Approximate values from a learned model (not first-principles results):

amorphous Se0.91Te0.09 by ML-r²SCAN+rVV10 (remark: a learned potential made the glass) → mean coordination 2.1